Machine-learning estimates for possibly hypothetical materials (not calculations):

With ML-r²SCAN, we obtain for ScTi2Ga5 in I4/mmm a Young's modulus of elasticity of 172 GPa.
With ML-r2SCAN+rVV10, we obtain for Ag2PtBr4 in Pbca a Young's modulus of elasticity of 19.8 GPa.
Calculations on Li$_{21}$TiIn$_{7}$W in I4/mmm with ML-r²SCAN yield a Young's modulus of elasticity of 52 GPa.
Calculations on PdAuMg$_{4}$ in P4/mmm with ML-r²SCAN yield a Young's modulus of elasticity of 71 GPa.
With ML-r2SCAN+U, we obtain for ordered Al$_{0.75}$Ga$_{2.25}$CrO$_{6}$ in Pnma a Young's modulus of elasticity of 262 GPa.
Calculations on Sr$_{2}$Ru$_{2}$GaSi$_{3}$ in P2$_{1}$/m with ML-r²SCAN yield a Young's modulus of elasticity of 123 GPa.
With ML-r²SCAN, we obtain for BaHf$_{5}$O$_{11}$ in P2$_{1}$/c a Young's modulus of elasticity of 184 GPa.
With ML-r2SCAN+rVV10, we obtain for Ca3InSn3 in Imm2 a Young's modulus of elasticity of 51 GPa.
Calculations on Ba$_{8}$Y$_{5}$Be$_{2}$Ru$_{2}$O$_{22}$ in C2/m with ML-r²SCAN yield a Young's modulus of elasticity of 152 GPa.
With ML-r²SCAN, we obtain for Ra13Nb16O48 in P4/mmm a Young's modulus of elasticity of 262 GPa.
Calculations on Y3Mg2NbAs6 in C2/m with ML-r²SCAN yield a Young's modulus of elasticity of 122 GPa.
With ML-r2SCAN+rVV10, we obtain for Ag$_{2}$AlTe$_{3}$ in Cc a Young's modulus of elasticity of 22.8 GPa.